| Formula | Symmetry | Functional | Electronic density of states at the Fermi level N(EF) [per eV per atom] |
|---|---|---|---|
| La2Mn12P7 | P-6 | ML-DFT (r2SCAN) | 0.545 |
| NbMnCoIr | Pmmm | ML-DFT (r2SCAN) | 0.474 |
| Y4PtSe2 | Cmcm | ML-r²SCAN+rVV10 | 0.508 |
| MgScGa3Re2Ru | P-6m2 | ML-DFT (r2SCAN) | 0.462 |